Values estimated by a neural network:

Compound & Symmetry & Method & K0 [GPa] \\
\hline
Mg6In3Al & P-3m1 & ML-PBEsol & 45.4 \\
NbNiO₁₅PSi₂V₂ & P2₁ & ML-r²SCAN+U & 56 \\
Cs4Mn4Be3ZnSb8S22 & P1 & ML-r²SCAN+rVV10 & 26.5 \\
Cu₂HNaO₂ & P-1 & ML-r2SCAN & 60 \\